# Estimates from a network trained on simulations for real and hypothetical materials (not simulated directly)

monoclinic CdLaMgNbO$_{6}$ in Cm, #8 / ML-HSE / ε$_{∞}$ 4.4
monoclinic nickel chloride (NiCl$_{2}$) in P2$_{1}$/c, #14 / ML-r²SCAN and r²SCAN+rVV10 / ε$_{∞}$ 3.9
tetragonal Sr$_{2}$SmBa$_{2}$TaO$_{8}$ in P4/mmm, #123 / ML-HSE / ε$_{∞}$ 3.8
monoclinic AgNb$_{3}$O$_{8}$ in P2$_{1}$/c, #14 / ML-r²SCAN / r2SCAN-calculated ε$_{inf}$ 5.9
monoclinic BaV$_{4}$O$_{8}$ in C2/m, #12 / ML-HSE / ε$_{∞}$ 4.4
monoclinic LiFe(SO$_{4}$)F·2H$_{2}$O in P2$_{1}$/m, #11 / ML-HSE / ε$_{∞}$ 2.4
tetragonal Rb$_{3}$MnF$_{7}$ in P4/mbm, #127 / ML-HSE / ε$_{∞}$ 2.2
orthorhombic Sc$_{2}$TiO$_{5}$ in Pnma, #62 / ML-HSE / ε$_{∞}$ 4.5
orthorhombic MgZn$_{3}$Te$_{3}$S in P2$_{1}$2$_{1}$2$_{1}$, #19 / ML-HSE / ε$_{∞}$ 6.3
triclinic Ge$_{4}$H$_{3}$Br$_{4}$O$_{4}$Rb in P$\bar{1}$, #2 / ML-r²SCAN and r²SCAN+rVV10 / ε$_{∞}$ 3.4
tetragonal germanium telluride (GeTe) in P4/nmm, #129 / ML-HSE / ε$_{∞}$ 32
trigonal nickel bromate (Ni(BrO$_{3}$)$_{2}$) in P3, #143 / ML-HSE / ε$_{∞}$ 3.3
RaYCuFeO5 in P4mm / ML-HSE / ε$_{∞}$ 4.8
monoclinic Be$_{2}$MoO$_{5}$ in C2/c, #15 / ML-HSE / ε$_{∞}$ 4.0
Sc6TeO12 in R-3 / ML-r²SCAN / r2SCAN-calculated ε$_{inf}$ 4.3
tetragonal Cs$_{4}$In$_{2}$Br$_{5}$Cl$_{5}$ in I$\bar{4}$m2, #119 / ML-r²SCAN and r²SCAN+rVV10 / ε$_{∞}$ 2.9
monoclinic C$_{4}$H$_{5}$NaTe$_{6}$ in P2$_{1}$, #4 / ML-HSE / ε$_{∞}$ 7.5
hexagonal LiMgNb$_{3}$O$_{6}$ in P6$_{3}$22, #182 / ML-r²SCAN / ε$_{∞}$ 8
tetragonal CuFe$_{2}$GaTe$_{4}$ in I$\bar{4}$2m, #121 / ML-HSE / ε$_{∞}$ 9
tetragonal Ba$_{7}$I$_{2}$F$_{12}$ in P$\bar{4}$m2, #115 / ML-HSE / ε$_{∞}$ 2.7
monoclinic C$_{5}$H$_{8}$NO$_{4}$Tl in P2$_{1}$/c, #14 / ML-HSE / ε$_{∞}$ 2.8
cubic ordered BSe$_{0.5}$S$_{0.5}$ in I$\bar{4}$3m, #217 / ML-HSE / ε$_{∞}$ 6.5
CsZnAlF6 in Pnma / ML-HSE / ε$_{∞}$ 2.1
orthorhombic SiAg$_{2}$B$_{2}$Ir$_{3}$S$_{3}$ in Fdd2, #43 / ML-HSEsol / ε$_{∞}$ 12